| crystal | symmetry | functional | reflectivity at the dip wavelength [%] |
|---|---|---|---|
| Au4 Ca3 Pd4 | I4/mcm, #140 | ML-r2SCAN meta-GGA | 46.2 |
| Nb1 Ni9 Sc2 | P4/mmm, #123 | ML-r2SCAN meta-GGA | 58.8 |
| Ba2 Ni4 Sb3 Zn1 | R3, #146 | ML-r2SCAN meta-GGA | 30.0 |
| Ge3Ag7Zn2 | I4/mmm | ML-r2SCAN meta-GGA | 58.7 |
| Ca2 Cu1 Hf12 In4 Pd3 | P-1, #2 | ML-r2SCAN meta-GGA | 47.4 |
| In3 Ni2 Pd3 Zn1 | I-4m2, #119 | ML-r2SCAN meta-GGA | 43.7 |
| Ca6 Cu5 Mg1 | Cmmm, #65 | ML-r2SCAN meta-GGA | 46.6 |
| Mg2 Pd1 Sc1 Sr1 | P4/mmm, #123 | ML-r2SCAN meta-GGA | 46.5 |